Formula & Space group & Functional & Result \\
\hline
orthorhombic La$_2$Cd$_5$Sn$_3$(010) surface & Cmmm, #65 & an ML model of the study of adsorption in HSE06+D4 (starting from r2SCAN's structures) & adsorption energy of O by HSE06+D4 -0.1 eV \\
tetragonal LaPt$_2$Zn$_9$(001) surface & I4$_1$/amd, #141 & ML-r²SCAN & adsorption energy of H by r2SCAN -0.4 eV \\